Estimates, from a fitted model

Each compound, then its ML-estimated shear modulus [GPa]
CuFeMn is 55
TiNbMo is 55
FeNbTi is 65
Ni<sub>0.97</sub>Mg<sub>0.03</sub>Si is 79
NaK2Fe3F9 is 29.0
Ti3Si0.6Ge0.4C2 is 135
CrN2 is 255
Fe2SnC is 61
Li<sub>2</sub>Mg<sub>2</sub>Si<sub>2</sub>Sr is 33.8
As<sub>2</sub>Be<sub>3</sub> is 55
GdRu<sub>3</sub>Ti<sub>3</sub> is 64
MgNbV is 44.9
Fe<sub>3</sub>Si<sub>0.94</sub>Sn<sub>0.06</sub> is 82
C<sub>2</sub>InMn<sub>2</sub> (Cmmm) is 69
Au<sub>0.83</sub>Co<sub>0.17</sub> is 34.5
GdSb5 is 23.3